Estimates for ideal, clean interfaces

Task: estimate the ML-r2SCAN+rVV10 result for P63/mmc Ti2AlN(0001) on I4/m Ga2Te5(100) (remark: this method failed a lab check: work of separation).
Answer: work of separation 2.81 J/m²